Estimates, from a fitted model

ML-estimated fundamental band gap [electron-volts]:
Bi2Se2.75S0.25 [R-3m] is 0.38
Li3InP2 is 1.8
Al₃CdSiSb₂P₃ is 1.7
HfPN₃ is 3.4
MgCr₂Ge₂TeSe₅ is 0.70
SrCaSi₀.₄Ge₀.₆S₄ is 3.4
Sr4TiRu3O12 is 0.55
Li₁.₉₇K₀.₀₃TeWO₆ [P2₁/c, no. 14] is 4.0
BiOBr₀.₁₇I₀.₈₃ is 1.7
TiNi0.92Cu0.08W0.028O3 is 2.4
AgSn0.84Bi0.16Se2 is 0.62
GeH3Se is 4.1
Si₀.₀₅Ge₀.₉₅O₂ is 5.0
Y₃AlSe₆ is 2.3
NiGa₂Te₄ is 0.56
B₀.₂Ga₀.₈N is 3.9
Ag₂GeS₂.₈Se₀.₂ is 1.9
KGaTe₂ is 1.6
RuCl₁.₅Br₀.₅O is 1.0
BiOBr₀.₇I₀.₃ is 2.0
Ge₂Sb₂S₂O₃ [R3̄m, no. 166] is 1.7
SmAl₂H₉ is 3.4
Hf₀.₂₅Ti₀.₇₅Se₂ is 0.11
N₀.₂C₀.₈ is 3.2
Zn₀.₂₈S₀.₅₅Ga₀.₇₂P₀.₄₅ is 2.3
Ta2O9 is 3.5
NiGeH2O4 is 4.1
K₇Sb₃Te₈S₆ is 1.3
BaGa2S6Sn is 2.9
MgGa1.3Y0.7Se4 is 2.4
BrMn is 3.1
Mg₅Ba₀.₉Sr₀.₁S₆ is 3.9